Machine-learning estimates, not calculations

According to ML-estimated r2SCAN+rVV10, a film of Ag(111) on Li2PdO2(011) (remark: this method failed a lab check: work of separation) has a work of interfacial separation of 0.84 J/m².
According to ML-estimated r2SCAN+rVV10, a film of HfN(100) on YInO3(10-10) (remark: this method failed a lab check: work of separation) has a work of interfacial separation of 2.88 J/m².
At the ML-estimated r2SCAN+rVV10 level, a film of hexagonal C(0001) on Sr3GaN3(0001) (remark: this method failed a lab check: work of separation) shows a work of interfacial separation of 0.48 J/m².
At the ML-estimated r2SCAN+rVV10 level, a film of PtTe2(0001) on RbSmO2(0001) (remark: this method failed a lab check: work of separation) shows a work of interfacial separation of 0.33 J/m².